Calculated results with some random noise added

According to approximate HSE, a defect pair of a substitutional Lu impurity at the Hf site and the F interstitial in m-hafnium oxide (remark: the host may rearrange around Lu_Hf–F_i(-1); Lu_Hf–F_i can rearrange into a lower defect) has a transition level above valence band (-1/-2) of 2.32 eV. At the approximate HSE level, a defect pair of a substitutional Cl impurity at the S site and a substitutional Cl impurity at the S site in 2H-molybdenum disulfide (P6$_3$/mmc) (remark: Cl_S–Cl_S(+2) has its parts in two layers) shows a transition level above valence band (+2/+1) of 0.53 eV.